Surrogate-model predictions

Fd-3m NdPt2(110) on Pnma Ir2Si(010) / ML-estimated r²SCAN+rVV10 / work of separation W_sep 3.7 J m-2